Source of all values: a machine-learned model estimating the named method's output, not calculations or measurements. Some random noise has been added.

The ML-estimated HSE06 prediction for the binding energy (cost of moving the two defects far apart, all species neutral) of a pair of adjacent defects in rutile SnO2 comprising the Zn-on-Sn substitution and one Ru atom in place of a host Sn atom is 1.1 eV.
The ML-estimated HSE06 number for the pair binding energy (energy of the isolated neutral defects minus that of the neutral pair) of Nb occupying one Ge site with one Na atom in place of a host Ge atom as its nearest neighbour in germanium is 2.4 eV.
The ML-estimated r2SCAN functional places the interfacial dopant segregation energy for the amorphous Al2Si2O7/Ge(001) interface with Na at an interstitial site (remark: an idealized interface; a learned potential made the glass) at -4.1 eV.
We report the ML-estimated HSE06 binding energy (energy released when two neutral defects form a neutral pair) for O substituting for S with the Cr-on-Zn substitution as its nearest neighbour in zinc-blende ZnS as 1.1 eV.
Method: ML-estimated r2SCAN; property: work of separation; structure: the Ca(001)/ReB2(11-20) (rhenium diboride structure) interface with 9.8 O atoms per square nanometre (remark: not checked against measurements); value: 0.3 J/m2.
The ML-estimated HSE06 value of the defect-pair binding energy (all species neutral, positive for attraction) for a single H atom replacing Sb directly beside the C_Ga substitutional defect in GaSb is 1.4 eV.
